Surrogate-model predictions for materials that may not exist (not first-principles results).

With ML-r2SCAN+rVV10, we obtain for a-Ge–Te–S (69 at.% Ge, 10 at.% Te and 21 at.% S) (remark: a learned potential made the glass) a Young's modulus of 53 GPa.

Calculations on Mg vacancy migration in SrMgSn2O6 (R3) (ion charge: 2, path: the easiest) with ML-HSE06 on a learned potential's paths yield a migration barrier of 2.7 eV.

Calculations on a film of ZrOs on InGaP2(110) with ML-r2SCAN with HSE06 band edges (remark: this method failed a lab check) yield an electron barrier of 0.7 eV.

Calculations on Si0.34375Ge0.65625/ZnS0.1875Se0.8125 on Zn0.375Mg0.625S(001) with ML-HSE06+SOC (remark: this method failed a lab check) yield a hole barrier from the first layer into the second of 1.4 eV.

With ML-r²SCAN, we obtain for AlSb(BO3)2 (R-3) a shear modulus of 87 GPa.

With ML-r²SCAN, we obtain for Sr3Ca8Pd (Cmcm) a shear modulus of 8 GPa.

Calculations on C6H6N6O3 (P21/m) with ML-r2SCAN+rVV10 yield a mean electron effective mass of 3 electron masses.

Calculations on N on S's site in Li2Cd2S3 (R-3m) with ML-HSE06 (remark: further charges may be stable) yield a transition level above valence band (0/-1) of 0.7 eV.

With ML-HSE06, we obtain for the (311) surface of C6H8FeN8O2S2 (C2/c) (from the bulk band edges) an ionization potential of 5.5 eV.

Calculations on a Hf0.9Ca0.1O1.9/InGaAs2 gate stack with ML-r2SCAN with hybrid band edges (remark: a learned potential made the glass; this method failed a lab check) yield an electron barrier of 2.9 eV.

With ML-r²SCAN, we obtain for Mg2ZrSc2AlMo2 (Cmcm) an estimated band gap of 0.0 eV.

Calculations on the Co_Sb defect in CaMgSbF (P4/nmm) with ML-r2SCAN with HSE06 band edges (remark: further charges may be stable) yield a transition level above valence band (0/-1) of 0.7 eV.

With ML-r²SCAN, we obtain for Sc5Si2S3 (Pmmn) a plasma energy in r2SCAN of 3.3 eV.

With ML-GGA-PBEsol, we obtain for LaZn2AlGe (P4/nmm) a bulk modulus of 82 GPa.

With ML-r2SCAN+rVV10, we obtain for the (102) surface of ordered MgTe0.75S0.25 (I-42m) an ionization potential of 6.1 eV.

Calculations on KTl3Br6 (P21/c) with ML-r2SCAN and r2SCAN+rVV10 yield a static dielectric constant of 13.

Calculations on the interface of InAs with In0.25Al0.6875Ga0.0625As on a (001) GaSb substrate with ML-HSE06+SOC (remark: this method failed a lab check) yield a hole barrier from the first layer into the second of 0.1 eV.

Calculations on a-PbLaHfOx (Pb:La:Hf = 50:32:18) with ML-r2SCAN+rVV10 (remark: a learned potential made the glass) yield a density of 7.8 g/cm³.

With ML-r2SCAN+rVV10, we obtain for P63/mmc VP(10-10) on Pmn21 Cu3PSe4(010) (remark: this method failed a lab check) a work of separation of 1.0 J/m².

Calculations on I2Si (I4/mcm) with ML-r²SCAN yield a mean linear thermal expansion at 300 K of 29 ppm/K.

Calculations on the Zn_Ga defect in LiZn2GaSe4 (I-42m) (growth conditions most conducive to defect formation) with ML-r2SCAN with HSE06 band edges (remark: further charges may be stable) yield a formation energy with Fermi level in mid gap of 0.1 eV.

With ML-HSE06+SOC, we obtain for the interface of InGaAs (In content 87.5%) with CdMgTe (Cd content 87.5%) on a (001) GaAs substrate (remark: this method failed a lab check) an electron barrier from the first layer into the second of 0.5 eV.

With ML-r2SCAN+rVV10 with HSE06 band edges, we obtain for ScSi(111) on a CuAlS2(110) substrate (remark: this method failed a lab check) an electron barrier of 1.4 eV.

With ML-r2SCAN with HSE06 band edges, we obtain for the Ag_Ca defect in CaAgInSe3 (P21/m) (growth conditions most conducive to defect formation) (remark: further charges may be stable) a formation energy with Fermi level in mid gap of 0.2 eV.